BL SbOI; ML-r2SCAN+rVV10 (remark: this method failed a lab check); work of separation 0.255 J/m²
BL ZrTe2Br2; ML-r2SCAN+rVV10 (remark: this method failed a lab check); work of separation 0.234 J/m²
BL NiAsTe3; ML-r2SCAN+rVV10 (remark: this method failed a lab check); work of separation 0.394 J/m²
bilayer CuC2NH2Br; ML-r2SCAN+rVV10 (remark: this method failed a lab check); work of separation 0.269 J/m²
BL LaBiTe3; ML-r2SCAN+rVV10 (remark: this method failed a lab check); work of separation 0.282 J/m²
BL TaP2Br2; ML-r2SCAN+rVV10 (remark: this method failed a lab check); work of separation 0.237 J/m²
bilayer HfTe3; ML-r2SCAN+rVV10 (remark: this method failed a lab check); work of separation 0.381 J/m²
BL Nb2Te6I; ML-r2SCAN+rVV10 (remark: this method failed a lab check); work of separation 0.309 J/m²